Estimates, from a fitted model

For each compound: ML-estimated bulk modulus K [GPa]; ML-estimated enthalpy of formation from the elements [eV atom⁻¹]; ML-estimated shear modulus [GPa]; ML-estimated thermal conductivity [W/mK]; ML-estimated melting point [K]
N<sub>5</sub>NbP<sub>2</sub> 127, -0.64, 92, 12.2, 1500
FeNb<sub>3</sub> 204, -0.05, 78, 18.0, 1900
CeNi<sub>3</sub>Si 115, -0.63, 54, 8.4, 1500
Rb<sub>1.91</sub>Mn<sub>2</sub>Cd<sub>0.09</sub>O<sub>7</sub> [Fd-3m] 23.8, -1.5, 8.8, 1.29, 770
Al<sub>2</sub>Mo 157, -0.29, 94, 9.4, 1900
Ba<sub>0.54</sub>Eu<sub>0.46</sub>Sn<sub>3</sub> 39.8, -0.55, 19.8, 6.0, 1000
DySe 84, -2.1, 36.1, 20.8, 2500
Ca<sub>2</sub>O 41.1, -2.1, 16.6, 78, 1600
FeH<sub>6</sub>O<sub>6</sub>Si 68, -1.6, 33.7, 2.19, 710
H<sub>2</sub>N<sub>6</sub> 9.3, 0.43, 6.0, 3.22, 300
Hg<sub>2</sub>Sb 39.9, 0.02, 10.6, 8.8, 470
Pt2Ta9O6 281, -1.6, 103, 7.6, 2400
LaO2 146, -3.3, 61, 6.0, 2500
RbNdMg25 34.3, -0.02, 20.7, 30.3, 880
SrV<sub>0.99</sub>Si<sub>0.01</sub>O<sub>2.93</sub> [Pm-3m] 185, -3.0, 94, 24.6, 2300
Fe<sub>0.45</sub>Cr<sub>1.55</sub>O<sub>3</sub> 209, -2.2, 94, 8.8, 2100